{"compound": "LiYGe", "space_group": "Pnma", "method": "ML-r2SCAN", "ωp [eV]": 0.67}
{"compound": "non-crystalline As–S (18 at.% As and 82 at.% S)", "method": "ML-r²SCAN+D3", "remark": "a learned potential made the glass", "formation energy per atom [eV atom⁻¹]": 0.02}
{"compound": "non-crystalline Ga–Sb–Te–Se (33 at.% Ga, 31 at.% Sb, 30 at.% Te and 6 at.% Se)", "method": "ML-r²SCAN+rVV10", "remark": "a learned potential made the glass", "volumetric mass density [g/cc]": 5.62}
{"compound": "InGaAs2–amorphous Y0.9Ti0.1O0.94N0.4 interface", "method": "ML-r²SCAN with hybrid band edges", "remark": "a learned potential made the glass; this method failed a lab check", "conduction band offset (insulator minus the semiconductor) [eV]": 2.06}
{"compound": "1L-MoTe2–amorphous La0.7Ta0.3O1.8 interface", "method": "ML-r²SCAN with hybrid band edges", "remark": "a learned potential made the glass; this method failed a lab check", "conduction band offset (insulator minus the semiconductor) [eV]": 2.82}
{"compound": "amorphous Si79Pd12B9 oxide", "method": "ML-r²SCAN+rVV10", "remark": "a learned potential made the glass", "Young's modulus of elasticity [GPa]": 59}
{"compound": "ZnGeSbTe3As3", "space_group": "C2", "system": "absolute temperature 300 K", "method": "ML-r2SCAN", "isotopically pure lattice thermal conductivity [W/mK]": 2.44}
{"compound": "Ac3InSe6", "space_group": "Cmc21", "system": "(100) surface", "method": "ML-r²SCAN+D4", "VBM depth below vacuum [eV]": 4.95}
{"compound": "nickel", "system": "dilute Ag impurity", "method": "ML-r2SCAN", "dissolution energy from the elemental solute [eV]": 1.27}
{"compound": "CuSCN", "space_group": "R3m", "system": "interstitial P, in the growth that favours it most", "method": "ML-r²SCAN with HSE06 band edges", "remark": "further charges may be stable", "E_form (EF at midgap) [eV]": 3.30}
{"compound": "Cu2CaO4", "space_group": "I4_1/a", "method": "ML-HSE06", "ion-clamped dielectric constant": 6.39}
{"compound": "Ti6InBi", "space_group": "Amm2", "method": "ML-r2SCAN", "formation energy [eV atom⁻¹]": -0.17}
{"compound": "amorphous Al2O3–crystalline ZrAl interface, with 4.5 interfacial O atoms per nm²", "method": "ML-r2SCAN", "remark": "a learned potential made the glass", "unrelaxed work of separation [J/m^2]": 2.50}
{"compound": "non-crystalline AlSrOx (Al:Sr = 80:20)", "method": "ML-r²SCAN+rVV10", "remark": "a learned potential made the glass", "volumetric mass density [g/cc]": 3.36}
{"compound": "InCo on amorphous SiO2", "method": "ML-r2SCAN", "remark": "a learned potential made the glass; this method failed a lab check", "effective work function of the metal on the dielectric [eV]": 4.08}
{"compound": "non-crystalline Ge–As–Sb–Se (7 at.% Ge, 30 at.% As, 18 at.% Sb and 45 at.% Se)", "method": "ML-r²SCAN with HSE06's shift", "remark": "a learned potential made the glass; this method failed a lab check", "predicted Tauc bandgap Eg [eV]": 1.21}
{"compound": "Ta6NbZn", "space_group": "P-3", "method": "ML-r2SCAN", "ωp [eV]": 4.13}
{"compound": "non-crystalline Hf-Nb-O-N (cation ratio Hf:Nb = 93:7, N/(N+O) = 0.05)", "method": "ML-r²SCAN+rVV10", "remark": "a learned potential made the glass", "Young's modulus of elasticity [GPa]": 150}
{"compound": "interface between K(110) and Bi2O3(−101)", "method": "ML-r²SCAN+rVV10 with HSE06 band edges", "Schottky barrier to the conduction band [eV]": 0.53}
{"compound": "La2YMg4ScAg8", "space_group": "Pmm2", "method": "ML-r2SCAN", "ωp [eV]": 3.86}
{"compound": "Li2Sc", "space_group": "R3m", "system": "(0001) surface", "method": "ML-PBEsol", "E_vac − EF [eV]": 3.09}
{"compound": "Ca3V4Sb2O18", "space_group": "P4_2/mnm", "method": "ML-HSE06", "remark": "without LO-TO splitting", "maximum zone-center phonon frequency (no LO-TO splitting) [cm^-1]": 1001}
{"compound": "RuO2(110)–1L-SnSe2 interface", "method": "ML-r²SCAN+rVV10", "unrelaxed work of separation W_sep [J/m^2]": 0.38}
{"compound": "Ta2O5", "space_group": "I4/mmm", "method": "ML-HSE06", "predicted energy band gap [eV]": 3.45}